Surrogate-model predictions

Crystal  Case  Theory  Result
tetragonal SnO  defect pair of lanthanum on the tin site and germanium on the tin site  estimated HSE06  pairing energy for neutral defects (> 0 is attractive) 0.16 eV
monoclinic HfO2  defect pair of an interstitial hydrogen atom and zirconium on the hafnium site  surrogate HSE06  pairing energy for Zr(Hf) (q = 0) + H(i) (q = +1) → (Zr(Hf)-H(i)) (q = +1) (> 0 is attractive) 0.01 eV
AlN  defect pair of an interstitial manganese atom and barium on the aluminum site  estimated HSE06  pairing energy for Ba(Al) (q = -1) + Mn(i) (q = +2) → (Ba(Al)-Mn(i)) (q = +1) (> 0 is attractive) 1.84 eV
GaN  defect pair of antimony on the gallium site and arsenic on the nitrogen site  ML-predicted HSE06  pairing energy for neutral defects (> 0 is attractive) 0.01 eV